Machine-learning estimates, not calculations

Within ML-predicted DFT-HSE06, F on O's site next to P on Al's site in α-Al2O3 (R-3c) is found to have a complex binding energy (positive means attraction) for F_{O}^{•} + P_{Al}^{••} ⇌ (F_{O}–P_{Al})^{•••} of -0.78 eV. The complex formed by Hf at the Ga position and Sn at the Ga position in cubic GaAs was studied in ML-estimated DFT-HSE06, where its complex binding energy (positive means attraction) for Hf_{Ga}^{•} + Sn_{Ga}^{•} ⇌ (Hf_{Ga}–Sn_{Ga})^{••} equals -0.28 eV. C on In's site next to interstitial O in bixbyite In2O3 (Ia-3) was studied in ML-estimated DFT-HSE06, where its complex binding energy (positive means attraction) for C_{In}^{•} + O_{i}^{×} ⇌ (C_{In}–O_{i})^{•} equals 1.26 eV. Cl on Si's site next to interstitial N in 4H-SiC (P63mc) was studied in ML-predicted DFT-HSE06, where its complex binding energy (positive means attraction) for Fermi level at the valence band maximum equals 0.29 eV. The complex formed by Sc at the Ti position and Y at the Ti position in anatase (TiO2) was studied in ML-estimated DFT-HSE06, where its complex binding energy (positive means attraction) for neutral defects equals 0.45 eV. Within ML-estimated DFT-HSE06, the complex formed by Ge at the Ga position and Nb at the Ga position in β-Ga2O3 (C2/m, No. 12) is found to have a complex binding energy (positive means attraction) for Ge_{Ga}^{•} + Nb_{Ga}^{••} ⇌ (Ge_{Ga}–Nb_{Ga})^{•••} of -0.61 eV. Within ML-estimated DFT-HSE06, the complex formed by interstitial F and interstitial H in hexagonal BN is found to have a complex binding energy (positive means attraction) for F_{i}′ + H_{i}^{•} ⇌ (F_{i}–H_{i})^{×} of 2.54 eV. The complex formed by Ga at the Ca position and P at the Ca position in fluorite CaF2 was studied in ML-estimated DFT-HSE06, where its complex binding energy (positive means attraction) for Fermi level in the middle of the gap equals 0.31 eV. Within ML-predicted DFT-HSE06, the complex formed by W at the Cu position and interstitial H in cuprite Cu2O is found to have a complex binding energy (positive means attraction) for Fermi level at the conduction band minimum of 0.49 eV. Y on Ga's site next to a vacancy of N in wurtzite GaN (P63mc) was studied in surrogate DFT-HSE06, where its complex binding energy (positive means attraction) for Fermi level in the middle of the gap equals 0.46 eV. Within ML-predicted DFT-HSE06, the complex formed by Ta at the Si position and interstitial H in sinoite (Si2N2O) is found to have a complex binding energy (positive means attraction) for Ta_{Si}^{×} + H_{i}′ ⇌ (Ta_{Si}–H_{i})′ of 1.19 eV. Within estimated DFT-HSE06, the complex formed by Br at the Te position and Ta at the Cd position in zincblende CdTe (F-43m, No. 216) is found to have a complex binding energy (positive means attraction) for Br_{Te}^{•} + Ta_{Cd}^{•} ⇌ (Br_{Te}–Ta_{Cd})^{••} of -0.2 eV. N on O's site next to interstitial Hf in monoclinic HfO2 (P21/c) was studied in surrogate DFT-HSE06, where its complex binding energy (positive means attraction) for neutral defects equals 3.95 eV. Within ML-predicted DFT-HSE06, N on O's site next to S on O's site in rutile SnO2 (P42/mnm) is found to have a complex binding energy (positive means attraction) for N_{O}^{•••} + S_{O}^{••} ⇌ (N_{O}–S_{O})^{•••••} of 1.24 eV. The complex formed by substitutional Co and substitutional Sb in diamond cubic Si was studied in surrogate DFT-HSE06, where its complex binding energy (positive means attraction) for Fermi level at the valence band maximum equals -0.01 eV. Within ML-estimated DFT-HSE06, the complex formed by substitutional As and substitutional Se in diamond-cubic Ge (Fd-3m, No. 227) is found to have a complex binding energy (positive means attraction) for As_{Ge}^{•} + Se_{Ge}^{••} + 2 e⁻ ⇌ (As_{Ge}–Se_{Ge})^{•} of 0.42 eV. Within estimated DFT-HSE06, the complex formed by substitutional Be and interstitial Cu in diamond (C) is found to have a complex binding energy (positive means attraction) for Be_{C}′′ + Cu_{i}^{•} ⇌ (Be_{C}–Cu_{i})′ of 3.87 eV. Within ML-estimated DFT-HSE06, the complex formed by N at the O position and interstitial Cu in magnesium oxide (MgO) (Fm-3m, No. 225) is found to have a complex binding energy (positive means attraction) for Fermi level at the valence band maximum of -1.31 eV. Within ML-DFT-HSE06, the complex formed by Ga at the Si position and Zr at the Si position in beta-Si3N4 is found to have a complex binding energy (positive means attraction) for Ga_{Si}′ + Zr_{Si}′ ⇌ (Ga_{Si}–Zr_{Si})′′ of -0.6 eV. Within ML-estimated DFT-HSE06, the complex formed by Ag at the Zn position and Cu at the Zn position in B4 ZnO is found to have a complex binding energy (positive means attraction) for Ag_{Zn}′ + Cu_{Zn}^{×} ⇌ (Ag_{Zn}–Cu_{Zn})′ of 0.19 eV. The complex formed by Li at the W position and Mo at the W position in 2H-WS2 was studied in ML-predicted DFT-HSE06, where its complex binding energy (positive means attraction) for Li_{W}′′ + Mo_{W}^{×} ⇌ (Li_{W}–Mo_{W})′′ equals 0.04 eV. Within ML-estimated DFT-HSE06, the complex formed by C at the Y position and Hf at the Y position in cubic Y2O3 is found to have a complex binding energy (positive means attraction) for C_{Y}^{••} + Hf_{Y}^{•} ⇌ (C_{Y}–Hf_{Y})^{•••} of 0.14 eV. Within ML-DFT-HSE06, Nb on Zr's site next to Ta on Zr's site in monoclinic ZrO2 (P21/c) is found to have a complex binding energy (positive means attraction) for Fermi level at the conduction band minimum of 0.09 eV. Within estimated DFT-HSE06, interstitial F next to interstitial Na in zinc-blende SiGe (F-43m) (an ordered alloy) is found to have a complex binding energy (positive means attraction) for F_{i}′ + Na_{i}^{•} ⇌ (F_{i}–Na_{i})^{×} of 0.56 eV. Within ML-predicted DFT-HSE06, the complex formed by Si at the Ge position and interstitial vanadium in quartz-type GeO2 is found to have a complex binding energy (positive means attraction) for Fermi level in the middle of the gap of 0.06 eV. Within surrogate DFT-HSE06, the complex formed by Mo at the Al position and Ta at the Al position in wurtzite AlN is found to have a complex binding energy (positive means attraction) for Mo_{Al}′ + Ta_{Al}′ ⇌ (Mo_{Al}–Ta_{Al})′′ of 1.36 eV. The complex formed by Al at the In position and Li at the Zn position in indium gallium zinc oxide (InGaZnO4) (P2/m, No. 10) (ordered mixed crystal) was studied in ML-predicted DFT-HSE06, where its complex binding energy (positive means attraction) for Al_{In}^{×} + Li_{Zn}′ ⇌ (Al_{In}–Li_{Zn})′ equals 0.03 eV. Br on O's site next to Mg on Hf's site in HfZrO4 (Pc) (an ordered alloy) was studied in estimated DFT-HSE06, where its complex binding energy (positive means attraction) for Br_{O}^{•••} + Mg_{Hf}^{×} ⇌ (Br_{O}–Mg_{Hf})^{•••} equals 1.99 eV. Na on Ga's site next to Zn on Ga's site in CuAu-I ordered InGaAs2 (P-4m2) (an ordered alloy) was studied in surrogate DFT-HSE06, where its complex binding energy (positive means attraction) for Fermi level at the conduction band minimum equals -0.6 eV. Within ML-predicted DFT-HSE06, Te on O's site next to interstitial O in alpha-quartz SiO2 (P3221) is found to have a complex binding energy (positive means attraction) for Te_{O}^{×} + O_{i}′′ ⇌ (Te_{O}–O_{i})′′ of 1.28 eV. Within estimated DFT-HSE06, Na on Ga's site next to interstitial O in zinc-blende GaSb (F-43m) is found to have a complex binding energy (positive means attraction) for Na_{Ga}^{×} + O_{i}^{×} ⇌ (Na_{Ga}–O_{i})^{×} of 0.58 eV. Within ML-estimated DFT-HSE06, the complex formed by Be at the Mo position and interstitial Mn in 2H-MoS2 is found to have a complex binding energy (positive means attraction) for Be_{Mo}′′ + Mn_{i}^{•} ⇌ (Be_{Mo}–Mn_{i})′ of 2.92 eV.